Properties predicted by machine learning for real and hypothetical materials (not simulated directly).

We ran ML-r2SCAN+rVV10 on BO₀.₆₁N₀.₅₉ glass (remark: a learned potential made the glass) and found that its Young's modulus of elasticity is 88 GPa.